Learned estimates of DFT results for real and hypothetical materials (not first-principles results).

| Crystal | Space group | Theory | Real part of the relative permittivity at 633 nm |
|---|---|---|---|
| tetragonal ScS₂ | P4/nmm | ML-r2SCAN | 3.8 |
| rhombohedral Zn₂Cu₁₅Sr₂ | R-3m | ML-r2SCAN | -12.5 |
| tetragonal Ba₈Mn₇Ag₈As₁₆Pd | I-4m2 | ML-r2SCAN | 8.2 |
| monoclinic AuBa₂Si | P2₁/m | ML-r2SCAN | 2.3 |
| Hf17Ta6SnW3 | I-42m | ML-r2SCAN | -1.6 |
| rhombohedral ordered SnTe₀.₅Se₀.₅ | R3m | ML-r2SCAN | 20.1 |
| Y6As5 | C2/m | ML-r2SCAN | 8.6 |
| orthorhombic Pd₂YCa₂ | Pbam | ML-r2SCAN | -6.1 |
| orthorhombic Pd₂CaSi | Pnma | ML-r2SCAN | 0.4 |
| triclinic Sn₂SbTe₄ | P-1 | ML-r2SCAN+rVV10 | 8.8 |
| orthorhombic NpGdTe₄ | Imm2 | ML-r2SCAN | 4.7 |
| AgPd2Te | P4/mmm | ML-r2SCAN | -0.9 |
| cubic AlGa₂Y | F-43m | ML-r2SCAN | -12.5 |
| trigonal BaCa₂Ni₈P₂Pd₃ | P-3m1 | ML-r2SCAN | -2.7 |
| cubic SnNi₆In₂Y₃ | Fm-3m | ML-r2SCAN | -3.4 |
| orthorhombic Cu₂NiMgLa | Imm2 | ML-r2SCAN | -7.5 |
| Sr2In6Ga3AgAu5 | Pmm2 | ML-r2SCAN | -12.5 |
| hexagonal ZnLi₂ | P6₃/mmc | ML-r2SCAN | -14.6 |
| RuW8 | I4/mmm | ML-r2SCAN | 1.6 |
| tetragonal Pd₂ZrMg | P4/mmm | ML-r2SCAN | -6.4 |
| tetragonal MnTbSi | P4/nmm | ML-r2SCAN | 5.6 |
| orthorhombic Cu₅AgMg₆ | Immm | ML-r2SCAN | -21.8 |
| Sr2Au6SnSb | C2/m | ML-r2SCAN | -10.3 |
| ScAgZn4 | P6/mmm | ML-r2SCAN | -8.2 |
| tetragonal MnZn₃Pd₄In₂ | P-4m2 | ML-r2SCAN | -9.3 |
| hexagonal Al₃RhMg₃Ge₂ | P-62m | ML-r2SCAN | 7.8 |
| monoclinic Ho₇Si₁₄Ni₈Ge₂O | C2/m | ML-r2SCAN | 4.4 |
| LuGa6Cu6Ag7Sn | C2221 | ML-r2SCAN | -17.2 |
| orthorhombic Ga₂RhLa | Cmcm | ML-r2SCAN | -0.1 |
| NiRh4In5 | P4/mmm | ML-r2SCAN | -0.4 |
| rhombohedral AgCu₄Ca₂Te₂O₃ | R-3 | ML-r2SCAN | 6.1 |
| tetragonal RuNi₂Nb₂ | P4/mbm | ML-r2SCAN | 12.3 |